Rough figures, taken from calculations and perturbed at random

Within approximate HSE06 hybrid DFT, a Ga<sub>Al</sub>-Ge<sub>Al</sub> pair in wurtzite AlN (P6<sub>3</sub>mc, hexagonal) is found to have an E<sub>bind</sub> (neutral defects, energy released on pairing) of 0.26 eV.
An Al<sub>Sn</sub>-Zn<sub>Sn</sub> pair in rutile SnO<sub>2</sub> was studied in approximate HSE06 hybrid DFT (remark: the host may rearrange around Al_Sn–Zn_Sn(-1)), where its E<sub>bind</sub> ((Al<sub>Sn</sub>–Zn<sub>Sn</sub>)[-1] from Al<sub>Sn</sub>[-1] + Zn<sub>Sn</sub>[0], energy released on pairing) equals 1.31 eV.
Within approximate HSE06 hybrid DFT, a Si<sub>Zr</sub>-Y<sub>Zr</sub> pair in monoclinic ZrO<sub>2</sub> is found to have an E<sub>bind</sub> ((Si<sub>Zr</sub>–Y<sub>Zr</sub>)[0] from Si<sub>Zr</sub>[+1] + Y<sub>Zr</sub>[-1], energy released on pairing) of 0.64 eV.
Within approximate HSE06 hybrid DFT, an Al<sub>Hf</sub>-W<sub>Hf</sub> pair in monoclinic ordered Hf<sub>0.5</sub>Zr<sub>0.5</sub>O<sub>2</sub> (Pc, monoclinic) (long-range-ordered alloy) is found to have an E<sub>bind</sub> ((Al<sub>Hf</sub>–W<sub>Hf</sub>)[-1] from Al<sub>Hf</sub>[-1] + W<sub>Hf</sub>[0], energy released on pairing) of 0.04 eV.
Within approximate HSE06 hybrid DFT, a La<sub>Al</sub>-Si<sub>Al</sub> pair in α-Al<sub>2</sub>O<sub>3</sub> is found to have an E<sub>bind</sub> (neutral defects, energy released on pairing) of 0.35 eV.
Within approximate HSE06 hybrid DFT, interstitial C next to interstitial O in 4H-SiC (P63mc) is found to have an E<sub>bind</sub> ((C<sub>i</sub>–O<sub>i</sub>)[-1] from C<sub>i</sub>[-1] + O<sub>i</sub>[0], energy released on pairing) of 2.22 eV.
Within approximate HSE06 hybrid DFT, a B<sub>Ga</sub>-v<sub>Ga</sub> pair in cubic GaAs (remark: B_Ga–v_Ga can rearrange into a lower defect; v_Ga can rearrange into a lower defect) is found to have an E<sub>bind</sub> (neutral defects, energy released on pairing) of 0.18 eV.
Within approximate HSE06 hybrid DFT, a v<sub>O</sub>-v<sub>O</sub> pair in wurtzite BeO is found to have an E<sub>bind</sub> ((v<sub>O</sub>–v<sub>O</sub>)[+2] from v<sub>O</sub>[+1] + v<sub>O</sub>[+1], energy released on pairing) of 0.37 eV.
A Bi<sub>Ge</sub>-Si<sub>Ge</sub> pair in diamond-cubic Ge (Fd-3m, cubic) was studied in approximate HSE06 hybrid DFT, where its E<sub>bind</sub> (neutral defects, energy released on pairing) equals 0.13 eV.
Within approximate HSE06 hybrid DFT, an Au<sub>Si</sub>-H<sub>i</sub> pair in diamond cubic Si (Fd-3m, cubic) is found to have an E<sub>bind</sub> ((Au<sub>Si</sub>–H<sub>i</sub>)[0] from Au<sub>Si</sub>[-1] + H<sub>i</sub>[+1], energy released on pairing) of 0.89 eV.
A S<sub>As</sub>-v<sub>As</sub> pair in CuAu-I ordered In<sub>0.5</sub>Ga<sub>0.5</sub>As (P-4m2, tetragonal) (long-range-ordered alloy) was studied in approximate HSE06 hybrid DFT, where its E<sub>bind</sub> ((S<sub>As</sub>–v<sub>As</sub>)[0] from S<sub>As</sub>[+1] + v<sub>As</sub>[+1] + 2 e⁻, energy released on pairing) equals -0.31 eV.
Within approximate HSE06 hybrid DFT, a N<sub>S</sub>-P<sub>S</sub> pair in molybdenite (MoS<sub>2</sub>) (P6<sub>3</sub>/mmc, hexagonal) (remark: N_S–P_S(-2) has its parts in two layers) is found to have an E<sub>bind</sub> ((N<sub>S</sub>–P<sub>S</sub>)[-2] from N<sub>S</sub>[-1] + P<sub>S</sub>[-1], energy released on pairing) of 0.14 eV.
Within approximate HSE06 hybrid DFT, a S<sub>O</sub>-N<sub>i</sub> pair in monoclinic HfO<sub>2</sub> (P2<sub>1</sub>/c, monoclinic) (remark: S_O–N_i(+1) can rearrange into a lower defect; S_O–N_i can rearrange into a lower defect; N_i can rearrange into a lower defect; a level of S_O–N_i may be missing) is found to have an E<sub>bind</sub> ((S<sub>O</sub>–N<sub>i</sub>)[+1] from S<sub>O</sub>[0] + N<sub>i</sub>[+1], energy released on pairing) of 0.84 eV.
N on O's site next to Sn on In's site in InGaZnO4 (P2/m) (an ordered alloy) was studied in approximate HSE06 hybrid DFT, where its E<sub>bind</sub> (neutral defects, energy released on pairing) equals 1.84 eV.
Within approximate HSE06 hybrid DFT, a v<sub>S</sub>-H<sub>i</sub> pair in 2H-WS<sub>2</sub> (P6<sub>3</sub>/mmc, hexagonal) is found to have an E<sub>bind</sub> ((v<sub>S</sub>–H<sub>i</sub>)[+1] from v<sub>S</sub>[0] + H<sub>i</sub>[+1], energy released on pairing) of 1.65 eV.